Estimates, from a fitted model

# ML-estimated average atomic volume [Å³]; ML-estimated heat conductivity [W/(m K)]
RbCdFeF6 is 15.8 1.9
CeCaO₃ is 14.6 4.5
Ba2Ga10Ru3 is 19.4 9
AlI₂H₃O₈ is 11.9 1.1
SrKAs is 34 1.5
NiPt₅Si is 14.3 21
Na4Zn2Ge3O10 (C2/c) is 13.5 3.2
MoSe₂O₇ is 14.2 2.1
NdInIr is 22 11
FeZnB₂O₅ is 9.6 4.3
Cs2Sr3PtI2Cl10 is 33 0.47
SiAu is 17.6 34
NaRbH6SO6 (P31c) is 11.3 0.8
V₄Tl₃NaH₂O₁₃ is 14.9 1.1
Mn₂.₈₅Zn₀.₁₅B₇ClO₁₃ is 9.6 6.7
Li₃SO₄F is 10.5 2.1
Cu₃ZnNa₂As₃O₁₂F is 12.2 2.2
GdTl2Rh (Cmcm) is 22 13
Pd₂MoSn₃ is 18.9 7.7
CdB₆H₄S₂N₄ is 12.7 4.4
SnInZnO₄ is 12.6 6.4
TaH is 10.1 47
V₂CeO₆Cl₂ is 16.8 2.3
CrNaB₅AsO₁₁ is 11.0 3.3